{"compound": "Mg4Zn5InPt2S2", "space_group": "P-3m1", "method": "ML-r2SCAN", "formation energy per atom [eV/atom]": -0.68}